All results below come from a machine-learned surrogate that estimates what the named method would give; none is a calculation or measurement. Some random noise has been added.

The ML-estimated DFT (r2SCAN) data give the work of separation (relaxed, with the impurity staying on whichever surface gives the lower energy) for the silver(111)/zirconium nitride (001) boundary decorated with carbon at a coverage of 0.13 ML (remark: not checked against measurements) as 1.2 J/m2.
The work of separation after relaxation obtained with ML-estimated DFT (r2SCAN) for PtCoO2(01-12) covered first with nitrogen impurities at 7.2e14 cm⁻² and then with niobium(110) (remark: not checked against measurements) is about 2.58 J/m2.
We report the ML-estimated r2SCAN+rVV10 relaxed separation work for the ruthenium(0001)/Zr-terminated calcium zirconate (010) boundary decorated with 11.4 atoms/nm² of chlorine (remark: this method failed a lab check: a work of adhesion's change between two substrates) as about 0.9 J/m2.
According to ML-estimated r2SCAN+rVV10, the work of adhesion (energy per area to part the interface into relaxed surfaces, leaving the impurity where the energy is lower) for the magnesium(0001)/dititanium nitride (111) interface after the addition of 13.2 carbon atoms per square nanometre (remark: this method has passed no lab check, and failed one on pairs that react) equals 2.3 J/m2.
Note that the ML-estimated r2SCAN+rVV10 work of separation (relaxed, with the impurity staying on whichever surface gives the lower energy) for B-terminated zirconium diboride (0001) covered first with 6.4e14 silicon atoms per square centimetre and then with sodium(110) (remark: this method has passed no lab check, and failed one on pairs that react) is 1.7 J/m2.
Density functional theory with ML-estimated r2SCAN+rVV10 puts the relaxed separation work (lower of the values for leaving the impurity on the film or on the substrate) for the niobium(110)/Ta-terminated ditantalum boride (001) stack with hydrogen at 0.44 monolayer coverage between the layers (remark: this method has passed no lab check, and failed one on pairs that react) at about 4.1 J/m2.
For the interfacial work of separation (both surfaces relaxed, impurity retained by the one that binds it more strongly) of corundum-type alumina(11-20) coated with niobium(110), with chlorine at 5.6 atoms per nm² at the boundary (remark: this method failed a lab check: a work of adhesion's change between two substrates), ML-estimated r2SCAN+rVV10 yields 0.46 J/m2.
Our ML-estimated DFT (r2SCAN) estimate of the relaxed separation energy per unit area for W-terminated tungsten carbide (0001) coated with tin(100), with 3.4e14 hydrogen atoms per square centimetre at the boundary (remark: not checked against measurements) is 2.2 J/m2.
We report the ML-estimated r2SCAN+rVV10 work of separation (relaxed, with the impurity staying on whichever surface gives the lower energy) for the nickel monoaluminide (110)/WSi-terminated pentatungsten trisilicide (110) interface after the addition of fluorine at an areal density of 10.5 nm^-2 (remark: this method has passed no lab check, and failed one on pairs that react) as 0.6 J/m2.
For aluminum(111) bonded to magnesium fluoride (110) with chromium at an areal density of 8.8 nm^-2 in between (remark: this method failed a lab check: a work of adhesion's change between two substrates), the film-substrate work of separation (including relaxation, with the impurity remaining on the surface where it is more stable) at the ML-estimated r2SCAN+rVV10 level of theory is 0.72 J/m2.
Within ML-estimated r2SCAN+rVV10, the impurity-modified work of separation for an interface holding carbon at a coverage of 0.75 ML between tin(100) and C49-type titanium disilicide (010) (remark: this method has passed no lab check, and failed one on pairs that react) comes to 1.1 J/m2.
Result for corundum-type indium oxide (0001) covered first with manganese at 0.15 monolayer coverage and then with iridium(111) (remark: this method failed a lab check: a work of adhesion's change between two substrates), ML-estimated r2SCAN+rVV10 level, interfacial work of separation: 2.63 J/m2.
In this work, the impurity-modified work of separation for silver(001)/tungsten disilicide (001) with chlorine impurities at 1.2e15 cm⁻² between film and substrate (remark: this method has passed no lab check, and failed one on pairs that react) at the ML-estimated r2SCAN+rVV10 level is 1.21 J/m2.
